Neural-network predictions:

- V16TeSe15 [Fmm2, No. 42], absolute temperature 300 K: ML-r2SCAN kL (no isotope scattering) 8 W/mK
- Ca4MnF10 [I4/m], at 300 K: ML-r²SCAN+U kL (no isotope scattering) 4 W/mK
- Dy2O2(O2) [P-3m1, No. 164], absolute temperature 300 K: ML-r2SCAN kL (no isotope scattering) 14 W/mK
- Rb2CdSnS4 [Pca21, No. 29], temperature: 300: ML-r²SCAN+rVV10 lattice contribution to the thermal conductivity at room temperature (directional average, single isotope per element, r2SCAN + BTE) 0.6 W/mK
- KP [P212121, No. 19], absolute temperature 300 K: ML-r²SCAN+rVV10 kL (no isotope scattering) 1.0 W/mK
- Rb2As2Se3S3 [C2/c], at 300 K: ML-r²SCAN+rVV10 kL (no isotope scattering) 0.4 W/mK
- Ba9BeSnP3N5 [P3m1, No. 156]: ML-r2SCAN lattice contribution to the thermal conductivity at room temperature (directional average, single isotope per element, r2SCAN + BTE) 1.2 W/mK
- Mg2FeAs2 [Ibam], at 300 K: ML-r2SCAN kL (no isotope scattering) 2.9 W/mK
- Al3Ag9As4Se4S12 [Pbam, No. 55], absolute temperature 300 K: ML-r2SCAN kL (no isotope scattering) 0.5 W/mK
- Rb2WS4 [Pnma, No. 62], absolute temperature 300 K: ML-r²SCAN+rVV10 kL (no isotope scattering) 0.4 W/mK
- Sr2Ca4CdSnAs6 [C2, No. 5], temperature: 300: ML-r²SCAN+rVV10 lattice contribution to the thermal conductivity at room temperature (directional average, single isotope per element, r2SCAN + BTE) 1.2 W/mK
- Ti(SbO4)F [C2/c, No. 15], absolute temperature 300 K: ML-r2SCAN kL (no isotope scattering) 8 W/mK